Estimated by a model fitted to DFT

Fm-3m VH2(110) on Fd-3m Bi2Ir2O7(110) | surrogate r²SCAN+rVV10 | work of separation (WoS): 3.33 J/m²
cubic MgAg(111) on a rhombohedral In$_6$WO$_{12}$(0001) substrate | surrogate r²SCAN+rVV10 (remark: this method failed a lab check: work of separation) | work of separation (WoS): 1.59 J/m²
cubic ZnSe$_2$(100) on a cubic PbTe(100) substrate | surrogate r²SCAN+rVV10 | work of separation (WoS): 0.6 J/m²
cubic ScPdSb(100) on a tetragonal SnO$_2$(100) substrate | surrogate r²SCAN+rVV10 | work of separation (WoS): 1.45 J/m²